Provenance: each value below was estimated by a machine-learned model emulating the named method, and none was calculated or measured. Some random noise has been added.

This section concerns Se on the Si sublattice at an interface site in the tantalum diboride/silicon(110) stack (remark: an idealized interface), whose solute segregation energy (energy with the dopant at its preferred interface site less that with it in the semiconductor) in estimated r2SCAN meta-GGA is -3.1 eV.
Question: For nickel monoaluminide (110)/CrB-type vanadium monoboride (101) with 4.4 atoms/nm² of F between film and substrate (remark: this method has passed no lab check, and failed one on pairs that react), what is the relaxed film-substrate work of separation in estimated r2SCAN+rVV10? Answer: 2.2 J/m^2.
For a system consisting of the nitrogen–palladium complex (N_Ge–Pd_Ge) in Ge, the estimated HSE06 hybrid DFT Eb (neutral defects, positive means attraction) is 1.6 eV.
Using estimated r2SCAN meta-GGA, we find that the interface segregation energy (referenced to the dopant inside the semiconductor, negative if the best interface site attracts it) for the erbium bismuthide (relaxed from COD 1539423)/silicon(111) heterointerface hosting the Hf_i defect (remark: an idealized interface) is about -2.4 eV.
Modelling the La-La pair (La_Ti–La_Ti) in rutile TiO2 (P42/mnm, tetragonal) with estimated HSE06 hybrid DFT, one finds that the pairing energy for neutral pair from neutral constituents (positive = bound) is -0.52 eV.
At the estimated HSE06 hybrid DFT level, the E_b (neutral defects, > 0 is attractive) for the boron–zinc complex (B_Ge–Znᵢ) in Ge (germanium) is 1.17 eV.
In the case of the Se_Si substitutional defect located at the silicon(001)/amorphous tin dioxide boundary (remark: an idealized interface; a learned potential made the glass), the dopant segregation energy from estimated r2SCAN meta-GGA is -1.6 eV.
Modelling an interface holding 7.3e14 atoms/cm² of Cr between silver(111) and Co2Si-type dinickel silicide (210) (remark: not checked against measurements) with estimated r2SCAN meta-GGA, one finds that the work of separation (relaxed, with the impurity staying on whichever surface gives the lower energy) is 1.99 J/m^2.
Our estimated r2SCAN meta-GGA estimate of the relaxed work of separation for scheelite-type strontium molybdate (112) covered first with P at an areal density of 11.2 nm^-2 and then with platinum(001) (remark: not checked against measurements) is 0.2 J/m^2.
Property: solute segregation energy (energy with the dopant at its preferred interface site less that with it in the semiconductor); system: the Sc interstitial at the buried interface of Pd2Ge-covered silicon(111) (remark: an idealized interface); estimated r2SCAN meta-GGA value: about -2.01 eV.
In the case of the defect in diamond-cubic Ge (Fd-3m) made by adding one Al atom in an interstitial position to the vacancy-centred Be4V cluster (remark: all defects neutral), the incremental interstitial binding energy from estimated HSE06 hybrid DFT is about 3.1 eV.
Within the estimated r2SCAN meta-GGA approximation, the best-site segregation energy for B on the Si sublattice placed at the gallium-on-SiGe(001) interface (remark: an idealized interface) takes the value -0.4 eV.
What does estimated HSE06 hybrid DFT give for the complex binding energy for neutral pair from neutral constituents (energy released on pairing) of Pd_Si-Sb_Ge in zinc-blende SiGe (ordered alloy structure)? about 1.6 eV.
Within estimated HSE06 hybrid DFT, the overall binding energy for the CAl2V cluster in diamond-cubic germanium (Fd$\bar{3}$m, No. 227) (remark: all defects neutral) comes to about 1.0 eV.
Modelling an interstitial Ti atom at the interface of SiGe(001) with an overlayer of amorphous scandium tantalate (remark: an idealized interface; a learned potential made the glass) with estimated r2SCAN meta-GGA, one finds that the interfacial segregation energy is -3.69 eV.
Going by estimated HSE06 hybrid DFT, the binding energy (neutral defects, > 0 is attractive) for the Cr–Y complex (Cr_i–Y_Si) in zircon-type ZrSiO4 should be 6.1 eV.
